According to ML-HSEsol, cubic Pb15GaTe16 (Im-3m, No. 229) has a predicted E_gap of 0.00 eV.
At the ML-DFT-HSE06 level, tetragonal Eu2As3N7 (P-421m, No. 113) shows a predicted E_gap of 1.94 eV.
According to ML-DFT-HSE06, triclinic Na5Ti2Si2O9(PO4) (P-1, No. 2) has a predicted E_gap of 4.76 eV.
According to ML-DFT-HSE06, ScCl2F (P63/m) has a predicted E_gap of 5.20 eV.
According to ML-DFT-HSE06, triclinic Dy5W(BO3)6 (P-1, No. 2) (remark: 4f levels left out) has a predicted E_gap of 3.19 eV.
At the ML-GW (G0W0@HSE06) level, Ni2CdSiTeO3 (Cm) shows a predicted E_gap of 0.91 eV.
According to ML-DFT-HSE06, monoclinic RbSrMnBr5 (C2/c, No. 15) has a predicted E_gap of 5.02 eV.
According to ML-G0W0 with spin-orbit coupling, rhombohedral Na8Fe3Ta5O24 (R-3m, No. 166) has a predicted E_gap of 1.47 eV.
At the ML-DFT-HSE06 level, monoclinic NiSeF5 (C2/c, No. 15) shows a predicted E_gap of 4.23 eV.
At the ML-DFT-HSE06 level, monoclinic K4Si2O[B4O8(OH)]2 (C2/c, No. 15) shows a predicted E_gap of 6.94 eV.
According to ML-DFT-HSE06, orthorhombic Mg2PN3 (Cmc21, No. 36) has a predicted E_gap of 5.16 eV.
According to ML-GW (G0W0@r2SCAN), monoclinic Ba2Ag2ZrS5 (Cm, No. 8) has a predicted E_gap of 1.35 eV.